At the ML-r2SCAN meta-GGA level, a neutral tantalum-site vacancy in hexagonal Tm2TaSbO8 (P6_3, #173) (Ta-rich) shows a formation enthalpy of 16.2 eV.